Estimated by a model fitted to DFT

{"formula": "zinc-blende SiGe", "sg": "F-43m", "case": "first-neighbour pair formed by the N interstitial and an interstitial Be atom, an ordered alloy", "xc": "surrogate HSE06", "binding energy (attraction positive) for Be_i(+1) + N_i(0) → Be_i–N_i(+1) [eV]": 1.94}
{"formula": "zinc-blende GaAs", "case": "Ti_Ga-Y_Ga complex", "xc": "ML-predicted HSE06", "binding energy (positive if they attract) (between neutral defects) [eV]": 0.06}
{"formula": "rhombohedral LaAlO3", "case": "extra Na atom between lattice sites with Ca substituting for La as its nearest neighbour", "xc": "ML-predicted HSE06", "binding energy of the 0 complex [eV]": 0.39}
{"formula": "wurtzite AlN", "case": "As on the N site next to Cl on the N site", "xc": "ML-predicted HSE06", "fixed-charge binding energy (q = +2) [eV]": 0.06}
{"formula": "2H-MoS2", "case": "V_Mo defect as a nearest neighbour of a single I atom replacing S", "xc": "ML-HSE06", "binding energy (attraction positive) for I_S(+1) + v_Mo(-3) → I_S–v_Mo(-2) [eV]": 2.2}
{"formula": "anatase TiO2", "case": "Nb_Ti substitutional defect paired with Ag at a site normally held by Ti at nearest-neighbour distance", "xc": "estimated HSE06", "fixed-charge binding energy (q = +2) [eV]": 0.03}
{"formula": "bixbyite In2O3", "case": "nearest-neighbour configuration of substitutional B on the In site and the Sr_In substitutional defect", "xc": "ML-predicted HSE06", "binding energy of the complex formed via B_In(0) + Sr_In(-1) → B_In–Sr_In(-1) [eV]": 0.51}
{"formula": "BN", "sg": "F-43m", "case": "nearest-neighbor pair of P on the B site and C at a B site", "xc": "estimated HSE06", "E_B (neutral) [eV]": 1.24}